# Surrogate-model predictions for materials that may not exist (not first-principles results)

With ML-r2SCAN, we obtain for tetragonal PtTaV2 (space group P4_2/mmc) a reflectance at 650 nm of 65 %.

Calculations on cubic Ir2MgZr (space group Pm-3) with ML-r2SCAN yield a reflectance at 650 nm of 60 %.

With ML-r2SCAN, we obtain for cubic CuGaNiSc (space group F-43m) a reflectance at 650 nm of 59 %.

With ML-r2SCAN, we obtain for rhombohedral AlCaGa2Pt4 (space group R-3m) a reflectance at 650 nm of 67 %.

Calculations on Ni3RhSi2 (space group Pmc21) with ML-r2SCAN yield a reflectance at 650 nm of 53 %.

Calculations on tetragonal Bi8Ca4Pt3 (space group P-4m2) with ML-r2SCAN+rVV10 yield a reflectance at 650 nm of 73 %.

With ML-r2SCAN, we obtain for Sc4PdAl3 (space group P4/mmm) a reflectance at 650 nm of 58 %.

With ML-r2SCAN, we obtain for Ir2Au3 (space group R-3m) a reflectance at 650 nm of 73 %.

With ML-r2SCAN, we obtain for orthorhombic CuPd2Pt (space group Cmmm) a reflectance at 650 nm of 73 %.

Calculations on hexagonal AlPt2SbSn4 (space group P-6m2) with ML-r2SCAN yield a reflectance at 650 nm of 61 %.

With ML-r2SCAN+rVV10, we obtain for tetragonal CaTe3 (space group P4/mmm) a reflectance at 650 nm of 89 %.

With ML-r2SCAN, we obtain for CaZr3Ga9Cu4Rh3 (space group R-3m) a reflectance at 650 nm of 53 %.

Calculations on monoclinic ordered YIrGa0.5In1.5 (space group Cm) with ML-r2SCAN yield a reflectance at 650 nm of 52 %.

Calculations on cubic In7Sb (space group Fm-3m) with ML-r2SCAN yield a reflectance at 650 nm of 85 %.

With ML-r2SCAN+rVV10, we obtain for hexagonal Ba4CuRh2Zn (space group P-6m2) a reflectance at 650 nm of 44 %.

Calculations on Sn2Co3Ni (space group R-3m) with ML-r2SCAN yield a reflectance at 650 nm of 57 %.

Calculations on rhombohedral IrRh2Sc4 (space group R-3m) with ML-r2SCAN yield a reflectance at 650 nm of 57 %.

Calculations on InMg8Co4 (space group I4/mmm) with ML-r2SCAN yield a reflectance at 650 nm of 59 %.

With ML-r2SCAN, we obtain for tetragonal As2Sb2ScTa (space group P4mm) a reflectance at 650 nm of 50 %.

With ML-r2SCAN, we obtain for tetragonal CuGa6Y (space group P4/mmm) a reflectance at 650 nm of 62 %.

With ML-r2SCAN, we obtain for Mg4Zr2Sc2Zn (space group I4/mmm) a reflectance at 650 nm of 60 %.

With ML-r2SCAN, we obtain for ZrRu3 (space group I4/mmm) a reflectance at 650 nm of 67 %.

Calculations on tetragonal Mn2Pt5Zn (space group P4/mmm) with ML-r2SCAN yield a reflectance at 650 nm of 60 %.

Calculations on orthorhombic Ga3RhY2 (space group Fmmm) with ML-r2SCAN yield a reflectance at 650 nm of 56 %.

With ML-r2SCAN, we obtain for InNbSeS (space group P3m1) a reflectance at 650 nm of 38 %.

Calculations on Mo2IrGe3 (space group P63/mmc) with ML-r2SCAN yield a reflectance at 650 nm of 51 %.

Calculations on rhombohedral Al3Cu2Pd (space group R-3m) with ML-r2SCAN yield a reflectance at 650 nm of 59 %.

With ML-r2SCAN, we obtain for FeMnGa2 (space group P4/mmm) a reflectance at 650 nm of 53 %.

With ML-r2SCAN, we obtain for cubic CaP4Th3 (space group Pm-3m) a reflectance at 650 nm of 25 %.

Calculations on monoclinic Bi4CaIn3 (space group P2/c) with ML-r2SCAN+rVV10 yield a reflectance at 650 nm of 75 %.

With ML-r2SCAN, we obtain for Cu5ZrSb6 (space group C2/m) a reflectance at 650 nm of 63 %.

With ML-r2SCAN, we obtain for Y3Np3Si4Ni7Pd7 (space group I4mm) a reflectance at 650 nm of 55 %.